{"compound": "C16H19NO2Se", "space_group": "P-1, triclinic", "method": "ML-r²SCAN+rVV10 shifted to the HSE06 gap", "Δn(589 nm)": 0.31}
{"compound": "Bi3O5", "space_group": "P-1", "method": "ML-r²SCAN+U", "Δn(589 nm)": 0.26}